Machine-learning estimates, not calculations

ferroelectric orthorhombic HfO2, first-neighbour pair formed by the W_Hf substitutional defect and a single Hf interstitial | ML-predicted HSE06 (remark: shallow levels aren't counted) | transition level above valence band (-1/-2): 4.96 eV
Sc2O3, Zr atom at an interstitial site carrying total charge +2, bixbyite | estimated HSE06 | migration energy: 2.22 eV
GaN, substitutional Zn on the Ga sublattice diffusing with a Ga vacancy in the -3 charge state, wurtzite | surrogate r2SCAN | long-range migration barrier: 2.19 eV
ZrO2 (space group P42/nmc), Sb(Zr) diffusing via V(Zr), q = -3, tetragonal | ML-predicted r2SCAN | kinetic barrier to long-range diffusion: 3.02 eV
quartz (SiO2) (space group P3221), Ba substituting for Si and the Ge-on-Si substitution on neighbouring sites | ML-predicted HSE06 (remark: shallow levels aren't counted) | ε(-1/-2) − E_V: 3.43 eV
AlAs (space group F-43m), Ar migration by the interstitial mechanism, zinc-blende, charge 0 | ML-predicted r2SCAN | kinetic barrier to long-range diffusion: 1.13 eV
tetragonal GeO2, nearest-neighbor pair of Li at a Ge site and As replacing an O atom | ML-predicted HSE06 | binding energy for As_O(0) + Li_Ge(-3) → As_O–Li_Ge(-3): 0.64 eV
diamond cubic Si (space group Fd-3m), O at a site normally held by Si directly beside Se on the Si sublattice | ML-estimated HSE06 (remark: shallow levels aren't counted) | location of ε(+1/0) above the valence band edge: 0.82 eV
cubic Y2O3 (space group Ia-3), 1NN complex of the S-on-O substitution with one N atom in place of a host O atom | estimated HSE06 | binding energy (positive if they attract) (N_O(-1) + S_O(0) → N_O–S_O(-1)): 0.12 eV
h-BN (space group P63/mmc), Na at a site normally held by B immediately neighbouring the Si_B substitutional defect | ML-HSE06 (remark: shallow levels aren't counted) | E_C − ε(-2/-3): 0.46 eV
HfZrO4 (space group Pc), Be_Zr-N_O complex, an ordered alloy | ML-HSE06 (remark: shallow levels aren't counted) | ε(+3/+2) above the valence band maximum: 2.01 eV
crystalline InGaZnO4, with Ga and Zn ordered in rows, Al on In's site next to Mg on In's site | ML-estimated HSE06 | binding energy (attraction positive) for Al_In(0) + Mg_In(0) → Al_In–Mg_In(0): 0.14 eV
α-Al2O3, 0 state of Se on O moving with a neighbouring V_O | estimated r2SCAN | diffusion barrier: 4.93 eV
4H-SiC, Cl occupying one C site with one Sb atom in place of a host Si atom as its nearest neighbour | ML-estimated HSE06 (remark: shallow levels aren't counted) | E_C − ε(+1/0): 0.7 eV
rutile (TiO2), single La atom replacing Ti and the Cl_i defect on neighbouring sites | surrogate HSE06 (remark: shallow levels aren't counted) | position of the +2/+1 level above the VBM: 0.4 eV
β-Si3N4, interstitial C next to interstitial C | ML-estimated HSE06 (remark: shallow levels aren't counted) | transition level above valence band (+1/0): 1.57 eV
diamond, Cl_C-S_C complex | ML-estimated HSE06 (remark: shallow levels aren't counted) | E(+3/+2) − E_VBM: 0.94 eV
β-Ga2O3 (space group C2/m), single Sn atom replacing Ga immediately neighbouring a single Cu atom replacing Ga | ML-predicted HSE06 | fixed-charge binding energy (q = +1): 0.13 eV